{"compound": "Mo3Os on Ge(001)", "method": "ML-r2SCAN with HSE06 band edges", "remark": "this method failed a lab check", "hole barrier [eV]": 0.1}
{"compound": "ordered CaTe0.75Se0.25", "space_group": "Cmmm", "method": "ML-r2SCAN+rVV10 shifted to the HSE06 gap", "birefringence at long wavelengths": 0.0018}
{"compound": "velikite (SnHgCu2S4)", "system": "calculated at 300 K", "method": "ML-r2SCAN meta-GGA", "lattice thermal conductivity (c) [W/(m K)]": 1.7}
{"compound": "Ca3Ga2P4Pd6Pt", "space_group": "Pmmm", "method": "ML-r2SCAN meta-GGA", "absorption of a small sphere in water (400 to 700 nm) [μm²/μm³]": 22}